Machine-learning estimates, not calculations

Pm-3m TmAu(110) on C2/m TaSb2(10-1) by ML-estimated r²SCAN+rVV10 → separation work 1.79 J/m2
Ti2AlC(0001)/ZrSiSe(001) interface by ML-estimated r²SCAN+rVV10 → separation work 2.82 J/m2
Mo5Si3(110)/ScF3(110) interface by ML-estimated r²SCAN+rVV10 (remark: this method failed a lab check: work of separation) → separation work 0.83 J/m2
ZnSe(111)A/Ge(111) interface by ML-estimated r²SCAN+rVV10 → separation work 1.04 J/m2